Compound	Space group	System	Functional	Remark	Result
AuGeP	C2	As on P's site	ML-r2SCAN with HSE06 band edges	further charges may be stable	transition level above valence band (0/-1) 0.9 eV
Pmn21 AgCu2PS4(010) on R3m GeTe(11-20)	-	-	ML-r2SCAN+rVV10 with HSE06 band edges	-	valence offset (film less substrate) -1.0 eV
YAsO3	R3, no. 146	-	ML-G0W0 with spin-orbit coupling	-	estimated band gap 6.1 eV
57.8TiO2-31.1SiO2-11.1Ta2O5 glass (mol%)	-	-	ML-r2SCAN+rVV10	a learned potential made the glass	Young's modulus 88 GPa
(110)-oriented TcRb3O3 surface	Cmcm, no. 63	-	an ML model of the study of adsorption in HSE06+D4 (starting from r2SCAN's structures)	-	adsorption energy of H2O by HSE06+D4 -0.9 eV
SrV2O6	P-31m	-	ML-DFT-r2SCAN	-	energy of formation -2.7 eV per atom
C2/c NdNbO4(010) on P3221 SiO2(01-11)	-	-	ML-r2SCAN+rVV10	this method failed a lab check	work of separation 1.9 J/m²
V3O7I	Cmm2, no. 35	temperature: 300	ML-DFT-r2SCAN	-	mean lattice thermal conductivity with one isotope of each element at 300 K by the Boltzmann equation in r2SCAN 3 W/(m K)
TiAl2Ac2BaO9	P6_3/mmc, no. 194	-	ML-DFT-r2SCAN	without LO-TO splitting	top optical phonon 825 cm⁻¹
SnMg4O5	I4/mmm, no. 139	Sn hopping between interstitial positions, ion charge: 2, path: the easiest	ML-HSE06 on a learned potential's paths	-	migration barrier 0.5 eV
Al7PbTl3S13	R3c, no. 161	-	ML-r2SCAN+rVV10	without LO-TO splitting	top optical phonon 549 cm⁻¹
TiV2O7	P21/c	-	ML-DFT-r2SCAN	-	static permittivity 29